Properties predicted by machine learning for known or invented materials (not first-principles results).

[ML-r²SCAN+rVV10 with HSE06 band edges] monoclinic TiS3(10-1)/cubic GaAs(111)B: valence offset (film less substrate) = -0.49 eV
[ML-r²SCAN+rVV10 with HSE06 band edges] orthorhombic CaNb2O4(010)/cubic CaO(100): valence offset (film less substrate) = 3.61 eV
[ML-r²SCAN+rVV10 with HSE06 band edges] I41/amd BaCu2O2(112) on Cmm2 V2MoO8(100): valence offset (film less substrate) = 1.02 eV
[ML-r²SCAN+rVV10 with HSE06 band edges] cubic LiCl(100)/kesterite Cu2ZnSnS4(100): valence offset (film less substrate) = -1.33 eV
[ML-r²SCAN+rVV10 with HSE06 band edges] C2/m CuNbO3(021) on F-43m BP(110): valence offset (film less substrate) = -0.76 eV
[ML-r²SCAN+rVV10 with HSE06 band edges] trigonal GeO2(10-10)/tetragonal HfO2(100): valence offset (film less substrate) = -0.54 eV
[ML-r²SCAN+rVV10 with HSE06 band edges] orthorhombic SrZrO3(010)/α-CdP2(100): valence offset (film less substrate) = -2.39 eV
[ML-r²SCAN+rVV10 with HSE06 band edges] cubic ZnSe(110)/cubic YN(100): valence offset (film less substrate) = -0.43 eV
[ML-r²SCAN+rVV10 with HSE06 band edges] cubic ZnAl2O4(111)/tetragonal CdSnP2(110): valence offset (film less substrate) = -2.25 eV
[ML-r²SCAN+rVV10 with HSE06 band edges] trigonal BeF2(10-10)/cubic Bi4Si3O12(110): valence offset (film less substrate) = -3.67 eV
[ML-r²SCAN+rVV10 with HSE06 band edges] GaSe(0001) [P63/mmc]/cubic CdSe(110): valence offset (film less substrate) = 0.56 eV
[ML-r²SCAN+rVV10 with HSE06 band edges] orthorhombic ZnGeN2(010)/β-In2S3(001): valence offset (film less substrate) = 0.11 eV
[ML-r²SCAN+rVV10 with HSE06 band edges] cubic Mg2Sn(111)/spinel ZnCr2O4(100): valence offset (film less substrate) = 2.44 eV
[ML-r²SCAN+rVV10 with HSE06 band edges] monoclinic Bi2In4S9(101)/trigonal SiO2(10-10): valence offset (film less substrate) = 2.51 eV
[ML-r²SCAN+rVV10 with HSE06 band edges] zircon-type HfSiO4(100)/orthorhombic Ca3SiO(110): valence offset (film less substrate) = -5.79 eV
[ML-r²SCAN+rVV10 with HSE06 band edges] P21212 As2SO6(001) on Pa-3 RuTe2(111): valence offset (film less substrate) = -2.08 eV
[ML-r²SCAN+rVV10 with HSE06 band edges] rhombohedral SrCN2(01-12)/defect chalcopyrite ZnAl2Se4(100): valence offset (film less substrate) = 2.02 eV
[ML-r²SCAN+rVV10 with HSE06 band edges] tetragonal InGaP2(100) [zincblende (110)]/cubic KCl(110): valence offset (film less substrate) = 3.44 eV
[ML-r²SCAN+rVV10 with HSE06 band edges] Fm-3m SnTe(100) on R-3m KYS2(10-14): valence offset (film less substrate) = 2.21 eV
[ML-r²SCAN+rVV10 with HSE06 band edges] cubic GaAs(110)/monoclinic ScTaO4(110): valence offset (film less substrate) = 3.74 eV
[ML-r²SCAN+rVV10 with HSE06 band edges] I4/mmm Ba2HfS4(001) on F-43m BN(110): valence offset (film less substrate) = 1.41 eV
[ML-r²SCAN+rVV10 with HSE06 band edges] tetragonal Ba2OTe(001)/cubic GaAs(110): valence offset (film less substrate) = 0.02 eV
[ML-r²SCAN+rVV10 with HSE06 band edges] hexagonal Si3N4(11-20)/orthorhombic BaSiO3(001): valence offset (film less substrate) = 1.80 eV
[ML-r²SCAN+rVV10 with HSE06 band edges] Fm-3m SnF3(100) on Pnma GdGaO3(100) (remark: 4f levels left out): valence offset (film less substrate) = 0.51 eV